Rough figures, taken from calculations and perturbed at random

m-HfO2, F_O-Si_Hf complex by approximate HSE06 (remark: some electrons of Si_Hf(-2) may be the host's own) -> complex binding energy for total charge -1 0.86 eV
β-Ga2O3 (C2/m), nearest-neighbour pair of Sn occupying one Ga site and Sn substituting for Ga by approximate HSE06 -> binding energy at E_F = the conduction band's bottom -0.61 eV
4H-SiC (P63mc), Sc in place of one Si atom beside a B_C substitution by approximate HSE06 (remark: B_C–Sc_Si can rearrange into a lower defect) -> binding energy (positive if they attract) (Fermi level at mid-gap) -0.44 eV
monoclinic ZrO2 (P21/c), Ge on Zr's site next to La on Zr's site by approximate HSE06 (remark: the host may rearrange around La_Zr(+1)) -> binding energy of the complex formed via Ge_Zr(+1) + La_Zr(+1) → Ge_Zr–La_Zr(+2) 0.61 eV
diamond cubic Si (Fd-3m), Ge at a site normally held by Si adjacent to the P_Si substitutional defect by approximate HSE06 -> binding energy (positive if they attract) (between neutral defects) -0.02 eV
α-Al2O3, Cl_O-Si_Al pair by approximate HSE06 (remark: some electrons of Si_Al(-2) may be the host's own) -> fixed-charge binding energy (q = -1) 1.91 eV
zinc-blende GaAs, complex of B substituting for Ga and substitutional Sn on the Ga sublattice by approximate HSE06 -> binding energy (positive if they attract) (B_Ga(0) + Sn_Ga(+1) → B_Ga–Sn_Ga(+1)) 0.19 eV
wurtzite GaN, Li on Ga's site next to Mg on Ga's site by approximate HSE06 -> binding energy (attraction positive) for Li_Ga(-1) + Mg_Ga(-1) → Li_Ga–Mg_Ga(-2) -0.05 eV
HfZrO4 (Pc), Al at a Zr site beside Al substituting for Hf, an ordered alloy by approximate HSE06 (remark: the host may rearrange around Al_Hf–Al_Zr(0)) -> neutral complex dissociation energy 0.75 eV
α-quartz SiO2, nearest-neighbor pair of P on the Si site and N in place of one O atom by approximate HSE06 (remark: the host may rearrange around N_O–P_Si(-2)) -> complex binding energy, N_O(-1) + P_Si(-1) → N_O–P_Si(-2) -0.08 eV